Compound & Space group & Theory & Remark & Result \\
\hline
amorphous Co85B10Nb5 & - & ML-DFT-r2SCAN & a learned potential made the glass & density 8.67 g/cm3 \\
La$_{0.5}$Bi$_{0.5}$ScO$_3$/LaAl$_{0.25}$Sc$_{0.75}$O$_3$ heterojunction on Ca$_{0.5}$Pb$_{0.5}$SnO$_3$(001) & - & an ML model of a dielectric-dependent hybrid + spin-orbit coupling & this method failed a lab check & E$_c$(LaAl$_{0.25}$Sc$_{0.75}$O$_3$) - E$_c$(La$_{0.5}$Bi$_{0.5}$ScO$_3$) 1.64 eV \\
hexagonal Sr$_5$P$_3$ & P6$_3$/mcm & ML-r2SCAN+rVV10 & - & B$_0$ 42.7 GPa \\
tetragonal RbPd$_3$Sn$_4$(001) & P4/mmm & ML-DFT-r2SCAN & - & workfunction 1.64 eV \\